Every entry in this file is a machine-learned estimate of what the listed functional would return, not a calculated or measured result. Some random noise has been added.

Checked the surrogate r2SCAN+rVV10 work of separation (relaxed separated slabs minus the joined interface, per unit area, with the impurity on its preferred side) for a film of Cr(110) on YSi(111) (CrB structure) with 5.3 atoms of N per square nanometre at the interface (remark: this method has passed no lab check, and failed one on pairs that react) and got 2.4 J/m².
Method: surrogate r2SCAN; property: segregation energy (final minus initial energy as the dopant leaves the semiconductor interior for the best interface site); structure: an interface between CaGe and Si(110) containing one O atom in an interstitial position (remark: an idealized interface); value: -2.8 eV.
Estimated relaxed separation work for the interface between CuPd(110) and GeO2(110) (rutile structure) containing 13.1 atoms/nm² of F (remark: this method failed a lab check: a work of adhesion's change between two substrates) (surrogate r2SCAN+rVV10): 1.3 J/m2.
For reference, the surrogate r2SCAN interfacial segregation energy (energy at the preferred interface site, taking the semiconductor interior as zero) for an extra Hf atom between lattice sites at an interface site in the ScCu (relaxed from COD 1523972)/Ge(110) stack (remark: an idealized interface) is -3.2 eV.
As for a single Al interstitial held at a vacancy with three Al on neighbouring lattice sites in Si, the interstitial trapping energy (energy before capture minus energy after, neutral charge states throughout) with surrogate HSE06 comes out at 2.8 eV.
For an interstitial Cl atom and one Pt atom in place of a host Si atom side by side in Si2N2O (Cmc21) (remark: all defects neutral), surrogate HSE06 gives the pair binding energy as 2.7 eV.
Evaluating the binding energy (neutral pair relative to its separate neutral parts, positive if bound) for the Ta interstitial and Te occupying one N site side by side in β-Si3N4 with surrogate HSE06 gives -1.1 eV.
For Mo at an interstitial site at an interface site in the BaGe6 (relaxed from COD 4341768)/Si(001) stack (remark: an idealized interface), we find the surrogate r2SCAN interfacial segregation energy to be -1.7 eV.
Within the surrogate r2SCAN approximation, the dopant segregation energy (positive if the dopant prefers the semiconductor interior to every interface site) for the F_i defect sitting between the V2H (relaxed from COD 2300580) film and the Si(001) surface (remark: an idealized interface) takes the value about -1.66 eV.
For substitutional Zn at the boundary between Si(111) and a film of LaGe (remark: an idealized interface), the segregation energy (energy change on moving the dopant from inside the semiconductor to its most stable interface site) at the surrogate r2SCAN level of theory is -1.6 eV.
